A fitted model's guesses for real and hypothetical materials (not calculations):

ML-r2SCAN+U run on Ca3AlRhO6 (R-3c) (remark: without LO-TO splitting) finished: highest zone-center phonon frequency = 700 cm-1
ML-r2SCAN run on orthorhombic Cs5SiAs3(0 0 1) surface (Pnma) finished: ionization energy = 1.70 eV
ML-HSE06 run on cubic Ca4ThP4 (P-43n) finished: estimated band gap = 1.78 eV
ML-r2SCAN run on Ti4NbGa3 (P-31m), (10-12) surface finished: work function = 4.28 eV